{"compound": "boron aluminum oxynitride glass (Al/(B+Al) = 0.47, N/(N+O) = 0.11)", "method": "ML-r2SCAN", "remark": "a learned potential made the glass", "static dielectric constant": 6.07}
{"compound": "amorphous In52Co37Si11 oxide", "method": "ML-r2SCAN", "remark": "a learned potential made the glass", "static dielectric constant": 13.9}
{"compound": "Ti0.49La0.45Ta0.06O1.8 glass", "method": "ML-r2SCAN", "remark": "a learned potential made the glass", "static dielectric constant": 24.9}
{"compound": "silicon tantalum oxynitride glass (Ta/(Si+Ta) = 0.13, N/(N+O) = 0.25)", "method": "ML-r2SCAN", "remark": "a learned potential made the glass", "static dielectric constant": 6.15}
{"compound": "amorphous Mg64Ti23Zr13 oxide", "method": "ML-r2SCAN", "remark": "a learned potential made the glass", "static dielectric constant": 16.2}
{"compound": "amorphous Hf50W35Al15 oxynitride with 10% N", "method": "ML-r2SCAN", "remark": "a learned potential made the glass", "static dielectric constant": 14.8}
{"compound": "Hf0.87Si0.08Y0.05O1.97 glass", "method": "ML-r2SCAN", "remark": "a learned potential made the glass", "static dielectric constant": 17.7}
{"compound": "Zn0.75Ga0.15In0.07Sn0.03O1.14 glass", "method": "ML-r2SCAN", "remark": "a learned potential made the glass", "static dielectric constant": 12.7}